Estimated by a model fitted to DFT

crystal	theory	remark	work of separation [J m⁻²]
cubic LaN(100) on hexagonal CuScO2(11-20)	ML-predicted r2SCAN+rVV10	-	1.09
Fm-3m ZrC(100) on I4/mmm K2HgO2(001)	ML-predicted r2SCAN+rVV10	this method failed a lab check: work of separation	0.42
Cr(110)–BaSO4(100) interface	ML-predicted r2SCAN+rVV10	this method failed a lab check: a work of adhesion's change between two substrates	0.87
cubic InSb(111)A on antifluorite Na2Te(111)	ML-predicted r2SCAN+rVV10	-	0.46
monoclinic Co2Al9(001) on cubic FeCo(110)	ML-predicted r2SCAN+rVV10	-	3.89
Cu(111)–ThO2(111) interface	ML-predicted r2SCAN+rVV10	this method failed a lab check: a work of adhesion's change between two substrates	1.01
Pmmn Ag3Sn(001) on R-3m KLuS2(10-11)	ML-predicted r2SCAN+rVV10	this method failed a lab check: work of separation	0.46
TiAl(101)–NbB(111) interface	ML-predicted r2SCAN+rVV10	this method has passed no lab check, and failed one on pairs that react	3.97